Predictions of a model fitted to DFT for real and hypothetical materials (not calculations)

* Ba3HfTi2RhN4 in P6_3/m: ML-r²SCAN plasma frequency 2.2 eV
* MgAu8In2 in C2/m: ML-r²SCAN plasma frequency 6.5 eV